Approximate values from a learned model for possibly hypothetical materials (not simulated directly).

ZrRh2Ru [P4/mmm, tetragonal] by ML-r²SCAN → N(EF) with SOC 0.95 per eV per atom